Machine-learning estimates, not calculations

Calculations on one Na atom in place of a host Hf atom next to F on the O sublattice in hafnon, HfSiO4 with ML-predicted HSE06 yield a charge-conserving binding energy for F_O(+1) + Na_Hf(-3) → F_O–Na_Hf(-2) of 1.79 eV. Calculations on the Be_C-F_C complex in 4H-SiC (space group P63mc) with ML-HSE06 yield an association energy for Be_C(-1) + F_C(+3) → Be_C–F_C(+2) of 2.09 eV. With surrogate HSE06, we obtain for cadmium replacing a tin atom paired with substitutional zirconium on the tin sublattice in rutile SnO2 (space group P42/mnm) an equilibrium binding energy at mid-gap of 0.29 eV. With ML-estimated HSE06, we obtain for a nearest-neighbor pair of an extra, interstitial K atom and F on the O site in alpha-quartz SiO2 (space group P3221) a binding energy (positive if they attract) (F_O(+1) + K_i(+1) → F_O–K_i(+2)) of -0.86 eV. Calculations on Ge on the Hf sublattice with Te on the O sublattice as its nearest neighbour in Hf0.5Zr0.5O2 in hafnia's polar orthorhombic form, with Hf and Zr in alternate (001) planes with ML-estimated HSE06 yield an energy gain upon Ge_Hf(-1) + Te_O(0) → Ge_Hf–Te_O(-1) of 1.07 eV. Calculations on the first-neighbour pair formed by a vacancy left by a missing N atom and the Cr_i defect in wurtzite AlN with surrogate HSE06 yield a binding energy (positive if they attract) (v_N(+1) + Cr_i(0) → v_N–Cr_i(+1)) of 2.14 eV. Calculations on P substituting for O next to a Zr atom occupying a Ga site in β-Ga2O3 with estimated HSE06 yield a neutral complex dissociation energy of 1.68 eV. Calculations on Ba at a site normally held by Al and one N atom in an interstitial position on neighbouring sites in corundum (Al2O3) with ML-HSE06 yield a binding energy (positive if they attract) (Fermi level at the conduction band's bottom) of -0.31 eV. With ML-estimated HSE06, we obtain for a Fe_Ga substitution paired with Hf in place of one Ga atom in wurtzite GaN a pair binding energy (Fe_Ga(0) + Hf_Ga(+1) → Fe_Ga–Hf_Ga(+1)) of 0.09 eV. Calculations on Ti on Sc's site next to a vacancy of Sc in bixbyite Sc2O3 with estimated HSE06 yield an energy lowering upon pairing, Ti_Sc(+1) + v_Sc(+1) → Ti_Sc–v_Sc(+2) of 0.28 eV. With estimated HSE06, we obtain for P on the N sublattice adjacent to one O atom in an interstitial position in h-BN (space group P63/mmc) a binding energy when E_F lies at mid-gap of 2.06 eV. With ML-HSE06, we obtain for substitutional Ag on the Si site and substitutional Be on the Si site on neighbouring sites in diamond cubic Si a binding energy for Ag_Si(+1) + Be_Si(-2) → Ag_Si–Be_Si(-1) of 1.53 eV. With surrogate HSE06, we obtain for a nearest-neighbor pair of interstitial Co and In in place of one Hf atom in monoclinic HfO2 (space group P21/c) a defect-pair binding energy for In_Hf(-1) + Co_i(0) → In_Hf–Co_i(-1) of 0.29 eV. With ML-HSE06, we obtain for the Sn_W-Co_i pair in bulk 2H-WSe2 a binding energy in the neutral charge state of 1.47 eV. Calculations on the 1NN complex of Zn substituting for Zr with Ga occupying one Zr site in m-ZrO2 with estimated HSE06 yield a reaction energy gain for Ga_Zr(-1) + Zn_Zr(0) → Ga_Zr–Zn_Zr(-1) of 0.94 eV. With estimated HSE06, we obtain for one Ag atom in place of a host Ge atom next to Sb on the Ge sublattice in germanium a binding energy associated with Ag_Ge(-2) + Sb_Ge(+1) → Ag_Ge–Sb_Ge(-1) of 0.81 eV. With estimated HSE06, we obtain for the nearest-neighbour configuration of an extra C atom between lattice sites and the Y_In substitutional defect in cubic In2O3 a complex binding energy, Y_In(0) + C_i(+2) → Y_In–C_i(+2) of 0.25 eV. With ML-predicted HSE06, we obtain for substitutional Ag on the Ga site adjacent to the Cl interstitial in CuAu-I ordered InGaAs2 (space group P-4m2) (an ordered alloy) an energy lowering upon pairing, Ag_Ga(-1) + Cl_i(+1) → Ag_Ga–Cl_i(0) of 0.68 eV. Calculations on the 1NN complex of a single C atom replacing O with substitutional Cl on the O site in wurtzite ZnO (space group P63mc) with ML-predicted HSE06 yield a binding energy (positive if they attract) (C_O(-1) + Cl_O(+1) → C_O–Cl_O(0)) of 0.64 eV. With ML-predicted HSE06, we obtain for the Na_Ge-Zn_Ge complex in rutile GeO2 a binding energy for Na_Ge(0) + Zn_Ge(0) → Na_Ge–Zn_Ge(0) of 1.52 eV. Calculations on a complex of Ag in place of one C atom and Sc at a C site in diamond (C) with ML-estimated HSE06 yield a charge-conserving binding energy for Ag_C(0) + Sc_C(-1) → Ag_C–Sc_C(-1) of 5.24 eV. Calculations on the nearest-neighbour configuration of one Ba atom in place of a host Al atom and Be substituting for Al in B3 AlAs with surrogate HSE06 yield a neutral binding energy of 1.24 eV. With estimated HSE06, we obtain for a nearest-neighbor pair of a Sn_In substitution and Si at an O site in crystalline InGaZnO4, with Ga and Zn ordered in rows a fixed-charge binding energy (q = +5) of -1.07 eV. Calculations on I on O's site next to interstitial Be in bixbyite Y2O3 with ML-HSE06 yield a Fermi-level-dependent binding energy at the conduction band's bottom of 0.43 eV. Calculations on Lu substituting for Ti beside Ga substituting for Ti in rutile TiO2 with ML-estimated HSE06 yield a binding energy of the 0 complex of 0.66 eV. With surrogate HSE06, we obtain for a single Ga atom replacing La next to one Y atom in place of a host La atom in hexagonal La2O3 (space group P-3m1) a binding energy of the -2 complex of 0.12 eV.